Cs12Rb4Mn3CoBi6As2 (P-1)
functional: ML-HSE06 with spin-orbit coupling
estimated band gap: 0.89 eV